Learned estimates of DFT results for materials that may not exist (not simulated directly).

ML-r2SCAN run on Bi2FInO4 in P1, #1, temperature: 300 finished: mean lattice thermal conductivity with one isotope of each element at 300 K by the Boltzmann equation in r2SCAN = 2.14 W/(m K)
ML-r2SCAN run on Sr2Si2AsP3 in C2, at 300 K finished: isotopically pure lattice thermal conductivity = 1.41 W/(m K)
ML-r2SCAN run on AgZnInTe3 in I-42d, temperature: 300 finished: mean lattice thermal conductivity with one isotope of each element at 300 K by the Boltzmann equation in r2SCAN = 2.42 W/(m K)
ML-r2SCAN+rVV10 run on Ga2Rb2SSn3Te3 in I-42m, #121 finished: mean lattice thermal conductivity with one isotope of each element at 300 K by the Boltzmann equation in r2SCAN = 0.79 W/(m K)
ML-r2SCAN+rVV10 run on CuGa3Sb2Se2 in P-4m2, #115 finished: mean lattice thermal conductivity with one isotope of each element at 300 K by the Boltzmann equation in r2SCAN = 9.1 W/(m K)
ML-r2SCAN run on Rb4Zr6VO2F27 in P-1, at 300 K finished: isotopically pure lattice thermal conductivity = 0.96 W/(m K)
ML-r2SCAN run on AlBLi2S4 in I-4, #82 finished: mean lattice thermal conductivity with one isotope of each element at 300 K by the Boltzmann equation in r2SCAN = 15.5 W/(m K)
ML-r2SCAN run on O7Sc2Zr2 in Fd-3m, #227, temperature: 300 K finished: isotopically pure lattice thermal conductivity = 1.67 W/(m K)